Estimated by a model fitted to DFT

I4/mcm Ir3Si(001) on Pnma Sb2S3(100) by estimated r²SCAN+rVV10 (remark: this method failed a lab check: work of separation) → work of separation per unit area 2.17 J/m²
monoclinic hafnium trisulfide (001) covered by orthorhombic yttrium borate (100) by estimated r²SCAN+rVV10 → work of separation per unit area 0.46 J/m²